At the ML-r2SCAN level, Bi2OSc6 (P-62m) shows an energy of formation of -1.06 eV per atom.
According to an ML model of a dielectric-dependent hybrid + spin-orbit coupling, the La0.5Bi0.5InO3/PbHfO3 heterojunction on KTa0.25Nb0.75O3(001) (remark: this method failed a lab check) has a hole barrier from the first layer into the second of 0.05 eV.
At the ML-r2SCAN level, B12Co4Fe4Ni42Sn (P3m1) shows an energy of formation of -0.16 eV per atom.
According to ML-r²SCAN+rVV10, BBrF2Ge18H9N3 (P-1) has a hole mass of 0.97 m_e.
At the ML-r²SCAN+rVV10 with HSE06 band edges level, an Al_Mg center in As4BeMgSn2 (I-4) (at the allowed chemical potentials that minimize its formation energy) (remark: further charges may be stable) shows a formation energy with Fermi level in mid gap of 0.10 eV.
At the ML-r2SCAN level, a neutral Al vacancy in Al4Zn6Ge3Bi2Se18 (P4/m) (Al-rich) shows a defect formation energy of 3.14 eV.
According to ML-r2SCAN, LaPd2Te3 (P-3m1) has an energy of formation of -0.91 eV per atom.
At the ML-r2SCAN level, InO12P3Zr2 (R-3c) (remark: without LO-TO splitting) shows a top optical phonon of 1207 cm⁻¹.